These calculated values have been blurred a little, so none is exact

monoclinic hafnium dioxide, vacancy-assisted diffusion of substitutional F on O sites, +1 charge state by approximate DFT-r2SCAN => migration barrier (within the (1 0 0) plane) 2.18 eV